Estimated by a model fitted to DFT

ML-predicted r2SCAN run on 4H-SiC, Mo atom at an interstitial site [+3] finished: migration barrier = 2.79 eV
ML-HSE06 run on LiTaO3 in R3c, B migration by the interstitial mechanism, rhombohedral, charge +1 finished: migration barrier = 1.28 eV
ML-HSE06 run on Si in Fd-3m, Zr migration by the interstitial mechanism, diamond-cubic, charge +1 finished: energy barrier for diffusion (excluding formation) = 2.43 eV
estimated HSE06 run on polar orthorhombic HfO2, Sr atom at an interstitial site [+2] finished: migration enthalpy = 2.14 eV
ML-estimated HSE06 run on wurtzite ZnO, diffusing Pt interstitials carrying total charge +2 finished: activation energy for migration = 1.32 eV
ML-r2SCAN run on hafnon, HfSiO4, mobile interstitial N [+1] finished: migration barrier = 1.87 eV
ML-estimated HSE06 run on litharge-type SnO, +1 state of K in interstitial configuration finished: rate-limiting migration barrier = 0.54 eV
surrogate r2SCAN run on wurtzite BeO, mobile interstitial Ti [+2] finished: rate-limiting migration barrier = 1.68 eV
ML-estimated r2SCAN run on GaN, Fe_int in charge state +3, wurtzite finished: rate-limiting migration barrier = 1.47 eV
ML-HSE06 run on InP in F-43m, K interstitial with charge +1, zinc-blende finished: rate-limiting migration barrier = 1.2 eV
surrogate r2SCAN run on ZrO2 in P21/c, Zn migration by the interstitial mechanism, monoclinic, charge 0 finished: migration enthalpy = 2.15 eV
ML-predicted r2SCAN run on WC-type TaN, Sn_Ta bound to a nearest-neighbour Ta vacancy finished: kinetic barrier to long-range diffusion = 3.61 eV
estimated HSE06 run on zinc-blende GaP, +1 state of mobile interstitial Au finished: diffusion barrier = 0.53 eV
ML-r2SCAN run on Y3Al5O12, B interstitial, q = +1, garnet finished: diffusion barrier = 1.32 eV
ML-estimated r2SCAN run on Al2O3, substitutional Cd on the Al sublattice diffusing with a Al vacancy, q = -4, θ-phase finished: energy barrier for diffusion (excluding formation) = 2.39 eV
ML-predicted r2SCAN run on zinc-blende CdTe, Si_Te with a neighbouring V_Te in the -2 charge state finished: activation energy for migration = 1.7 eV